Machine-learning estimates, not calculations

1. Cr2AlC (10-10)/CoSn2 (100) junction: estimated r²SCAN+rVV10 work of separation 1.8 J m⁻²
2. GeAsSe (001)/LaBO3 (101) junction: estimated r²SCAN+rVV10 work of separation 0.4 J m⁻²
3. CsPbF3 (100)/RuSi (100) junction: estimated r²SCAN+rVV10 work of separation 0.9 J m⁻²
4. YPt2 (110)/Ti2GaN (0001) junction: estimated r²SCAN+rVV10 work of separation 4.6 J m⁻²
5. NdPt2 (111)/Pt (110) junction: estimated r²SCAN+rVV10 work of separation 4.7 J m⁻²
6. ScNi2 (111)/AlInAs2 (001) [zincblende (100)] junction: estimated r²SCAN+rVV10 (remark: this method failed a lab check: work of separation) work of separation 2.3 J m⁻²
7. δ-NbN (100)/YAg (100) junction: estimated r²SCAN+rVV10 work of separation 2.9 J m⁻²
8. P42/mnm TiO2(110) on P-3m1 MgAl2C2(0001): estimated r²SCAN+rVV10 work of separation 1.1 J m⁻²
9. Ti(0001) on Mo-ended MoB2(0001) (rhombohedral MoB2 structure): estimated r²SCAN+rVV10 (remark: this method has passed no lab check, and failed one on pairs that react) work of separation 4.8 J m⁻²
10. YCu5 (11-21)/BeO (11-20) junction: estimated r²SCAN+rVV10 (remark: this method failed a lab check: work of separation) work of separation 1 J m⁻²
11. LuMg (111)/4H SiC (10-10) junction: estimated r²SCAN+rVV10 (remark: this method failed a lab check: work of separation) work of separation 3.4 J m⁻²
12. Li (100)/Ir (100) junction: estimated r²SCAN+rVV10 work of separation 3.8 J m⁻²
13. LaNi2 (110)/LaPb3 (110) junction: estimated r²SCAN+rVV10 work of separation 2 J m⁻²
14. MgAu (110)/HoTl (111) junction: estimated r²SCAN+rVV10 work of separation 1.7 J m⁻²
15. Zr3O (0001)/Sr (0001) junction: estimated r²SCAN+rVV10 work of separation 1.8 J m⁻²
16. Ti2O (0001)/TiN (100) junction: estimated r²SCAN+rVV10 work of separation 3.1 J m⁻²